Learned estimates of DFT results for possibly hypothetical materials

formula  symmetry  functional  predicted band gap [eV]
Ti3CoC  Cmcm  ML-r²SCAN  0.00